ML-DFT-HSE06 gives Tl_Cd in Cu2CdSnSe3S in Cm (remark: further charges may be stable) a (+/0) charge transition level above the VBM of 0.69 eV.
ML-DD-RSH-CAM predicts that V_Cl in RbZn2(BO3)Cl2 in R32 (remark: further charges may be stable) has a (+/0) charge transition level above the VBM of 6.38 eV.
ML-DD-RSH-CAM predicts that a vanadium substitutional on aluminum in ZnAlAsSe in R3m (remark: further charges may be stable) has a (+/0) charge transition level above the VBM of 0.06 eV.
ML-r²SCAN with HSE06 band edges gives a vanadium substitutional on gallium in Ga(C2N3)(CN2) in Pnma (remark: further charges may be stable) a (+/0) charge transition level above the VBM of 1.20 eV.